## BaHf0.25Sn0.75O3/BaSnO3 on SrHf0.25Ti0.75O3(001)
an ML model of a dielectric-dependent hybrid+SOC results
remark: this method failed a lab check
hole barrier from the first layer into the second: 0.05 eV

## junction between β-AlxIn1−xGaO3 (x = 0.75) and β-(AlxGa1−x)2O3 (x = 0.75) grown on β-In0.25Ga1.75O3(001)
an ML model of a dielectric-dependent hybrid+SOC results
remark: this method failed a lab check
hole barrier from the first layer into the second: 0.24 eV

## Sr0.5Pb0.5HfO3/PbTiO3 on LaInO3(001)
an ML model of a dielectric-dependent hybrid+SOC results
remark: this method failed a lab check
hole barrier from the first layer into the second: -0.25 eV

## β-Al0.75In0.5Ga0.75O3/β-Ga2O3 on β-Ga2O3(010)
an ML model of a dielectric-dependent hybrid+SOC results
remark: this method failed a lab check
hole barrier from the first layer into the second: 0.06 eV

## junction between LaGaO3 and LaGaO3 grown on SrTiO3(001)
an ML model of a dielectric-dependent hybrid+SOC results
remark: this method failed a lab check
hole barrier from the first layer into the second: 0.01 eV

## Ba0.5Ca0.5HfO3/SrZrO3 on Ca0.5Pb0.5HfO3(001)
an ML model of a dielectric-dependent hybrid+SOC results
remark: this method failed a lab check
hole barrier from the first layer into the second: 0.01 eV

## junction between KxAg1−xTaO3 (x = 0.5) and AgSbO3 grown on La0.5Y0.5Sc0.5Lu0.5O3(001)
an ML model of a dielectric-dependent hybrid+SOC results
remark: this method failed a lab check
hole barrier from the first layer into the second: -0.46 eV

## junction between PbTiO3 and YxBi1−xGaO3 (x = 0.5) grown on BiAlO3(001)
an ML model of a dielectric-dependent hybrid+SOC results
remark: this method failed a lab check
hole barrier from the first layer into the second: 0.23 eV

## junction between β-Al1.25In0.25Ga0.5O3 and β-(AlxGa1−x)2O3 (x = 0.25) grown on β-Al0.25In1.75O3(001)
an ML model of a dielectric-dependent hybrid+SOC results
remark: this method failed a lab check
hole barrier from the first layer into the second: -0.23 eV

## junction between LaAlO3 and KxAg1−xTaO3 (x = 0.5) grown on LaAlO3(001)
an ML model of a dielectric-dependent hybrid+SOC results
remark: this method failed a lab check
hole barrier from the first layer into the second: -0.57 eV

## junction between β-Al1.25In0.25Ga0.5O3 and β-(AlxGa1−x)2O3 (x = 0.125) grown on β-Al1.5Ga0.5O3(001)
an ML model of a dielectric-dependent hybrid+SOC results
remark: this method failed a lab check
hole barrier from the first layer into the second: -0.15 eV

## junction between BiScO3 and SrxPb1−xHfO3 (x = 0.5) grown on SrTiO3(001)
an ML model of a dielectric-dependent hybrid+SOC results
remark: this method failed a lab check
hole barrier from the first layer into the second: 0.07 eV

## junction between BaHfxTi1−xO3 (x = 0.75) and BaSnO3 grown on NaNbO3(001)
an ML model of a dielectric-dependent hybrid+SOC results
remark: this method failed a lab check
hole barrier from the first layer into the second: 0.46 eV

## La0.5Y0.5ScO3/LaAl0.25Sc0.75O3 on KTa0.25Nb0.75O3(001)
an ML model of a dielectric-dependent hybrid+SOC results
remark: this method failed a lab check
hole barrier from the first layer into the second: -0.06 eV

## junction between LaAlxSc1−xO3 (x = 0.5) and KTaO3 grown on BaSn0.25Ti0.75O3(001)
an ML model of a dielectric-dependent hybrid+SOC results
remark: this method failed a lab check
hole barrier from the first layer into the second: 0.01 eV

## La0.5Y0.5Al0.25Sc0.75O3/BaTiO3 on NaTaO3(001)
an ML model of a dielectric-dependent hybrid+SOC results
remark: this method failed a lab check
hole barrier from the first layer into the second: -0.25 eV